Approximate values: calculated results with some random noise added.

The approximate HSE06 data give the binding energy (positive if they attract) (between neutral defects) for Ga on Si's site next to interstitial H in diamond cubic Si (Fd-3m) as about 1.63 eV.
According to approximate HSE06, the binding energy (positive if they attract) (between neutral defects) for the (Al_Zr + Si_Hf) complex in ordered Hf₀.₅Zr₀.₅O₂ (Pc, ordered alloy structure) equals about 0.35 eV.
In the approximate HSE06 description of B on the Si site complexed with vanadium on the Si site in 4H-carborundum, the binding energy (positive if they attract) (between neutral defects) is 1.63 eV.
Note on Si on Ga's site next to Si on Ga's site in zinc-blende GaAs (F-43m): binding energy (positive if they attract) (between neutral defects) with approximate HSE06 is 0.50 eV.
Property: binding energy (positive if they attract) (between neutral defects); system: the (Mg_Si + P_Si) complex in 4H-carborundum; approximate HSE06 value: about 3.04 eV.
The predicted binding energy (positive if they attract) (between neutral defects) for the (Ag_Zn + N_O) complex in wurtzite zinc monoxide, using approximate HSE06, is 1.36 eV.
Q: What is the approximate HSE06 binding energy (positive if they attract) (between neutral defects) for C on O's site next to Ti on Hf's site in monoclinic HfO2 (P21/c)? A: 1.50 eV.
Within approximate HSE06, the binding energy (positive if they attract) (between neutral defects) for the (Hᵢ + Hᵢ) complex in theta-aluminum(III) oxide (C2/m) comes to about 3.25 eV.
Our approximate HSE06 estimate of the binding energy (positive if they attract) (between neutral defects) for Ge on Zr's site next to a vacancy of Zr in monoclinic ZrO2 (P21/c) (remark: the host may rearrange around Ge_Zr–v_Zr(0); the host may rearrange around v_Zr(0); v_Zr can rearrange into a lower defect) is about 0.9 eV.
[approximate HSE06] The binding energy (positive if they attract) (between neutral defects) for P on Si's site next to interstitial H in alpha-quartz SiO2 (P3221) is 4.05 eV.
With exchange and correlation described by approximate HSE06, the binding energy (positive if they attract) (between neutral defects) for the (N_O + N_O) complex in argutite (germanium(IV) oxide) is about 0.1 eV.
